Calculated results with some random noise added

approximate HSE06 gives Ge on Y's site in cubic Y2O3 in Ia-3 (remark: some electrons of Ge_Y(-2) may be the host's own) a transition level above valence band (-1/-2) of 4.44 eV.

approximate HSE06 gives V_B–N_B in h-BN a transition level above valence band (+1/0) of 1.83 eV.

approximate HSE06 gives C_N–As_N in alpha-GaN a transition level above valence band (+3/+2) of 0.21 eV.

approximate HSE06 predicts that Mg on In's site next to Zr on In's site in bixbyite In2O3 in Ia-3 has a transition level above valence band (+1/0) of 0.43 eV.

approximate HSE06 predicts that Be_C–B_C in diamond (C) has a transition level above valence band (0/-1) of 0.85 eV.

approximate HSE06 gives C_Si–B_Si in 4H-SiC a transition level above valence band (+1/0) of 0.16 eV.

approximate HSE06 predicts that V_Cu–V_Cu in cuprite (Cu2O) (remark: the host may rearrange around v_Cu–v_Cu(-1)) has a transition level above valence band (-1/-2) of 0.65 eV.

approximate HSE06 gives Ga on Hf's site next to N on O's site in HfZrO4 in Pc (an ordered alloy) a transition level above valence band (+3/+2) of 1.68 eV.

approximate HSE06 gives N_i–Nb_Hf in m-HfO2 (remark: Nb_Hf–N_i(-3) can rearrange into a lower defect; Nb_Hf–N_i can rearrange into a lower defect) a transition level above valence band (-3/-4) of 5.06 eV.

approximate HSE06 gives V_O–Mg_Zn in monoclinic InGaZnO4 in P2/m, monoclinic (an ordered alloy) a transition level above valence band (+2/0) of 2.59 eV.

approximate HSE06 predicts that a vacancy of Zn next to a vacancy of Zn in zinc-blende ZnSe in F-43m (remark: v_Zn–v_Zn can rearrange into a lower defect) has a transition level above valence band (-2/-3) of 1.54 eV.

approximate HSE06 predicts that V_O–Hf_Al in alpha-Al2O3 in R-3c, rhombohedral has a transition level above valence band (0/-1) of 6.38 eV.

approximate HSE06 predicts that Cd_Ga–Cd_Ga in cubic GaP has a transition level above valence band (-1/-2) of 0.76 eV.

approximate HSE06 gives C_N–C_N in orthorhombic Si2N2O in Cmc2_1, orthorhombic a transition level above valence band (0/-1) of 2.29 eV.

approximate HSE06 gives H_i–V_O in cubic Sc2O3 (remark: the atom fills the vacancy) a transition level above valence band (+3/+1) of 2.33 eV.

approximate HSE06 predicts that V_Ga–Mg_Ga in β-Ga2O3 (remark: Mg_Ga–v_Ga(+1) can rearrange into a lower defect; the host may rearrange around Mg_Ga–v_Ga(+1); Mg_Ga–v_Ga(-1) has rearranged away from the named sites; Mg_Ga–v_Ga can rearrange into a lower defect) has a transition level above valence band (+1/-1) of 1.7 eV.

approximate HSE06 gives V_Te–V_Cd in zinc-blende CdTe in F-43m, cubic a transition level above valence band (+2/0) of 0.09 eV.

approximate HSE06 predicts that Zn_In–P_In in ZB InP has a transition level above valence band (0/-1) of 1.38 eV.

approximate HSE06 predicts that Se on As's site next to a vacancy of Ga in zinc-blende GaAs in F-43m has a transition level above valence band (0/-1) of 0.25 eV.

approximate HSE06 predicts that La on Hf's site next to N on O's site in HfSiO4 in I41/amd has a transition level above valence band (-1/-2) of 3.13 eV.

approximate HSE06 predicts that V_In in CuAu-I ordered InGaAs2 in P-4m2, tetragonal (an ordered alloy) (remark: v_In can rearrange into a lower defect; at or just beyond a band edge in HSE06) has a transition level above valence band (-2/-3) of 0.5 eV.

approximate HSE06 gives H_i–V_Ti in antiferrodistortive SrTiO3 (remark: sensitive to the host's soft mode; the perfect host can distort, which the reference lacks; the host may rearrange around v_Ti–H_i(+1)) a transition level above valence band (+1/-3) of 1.48 eV.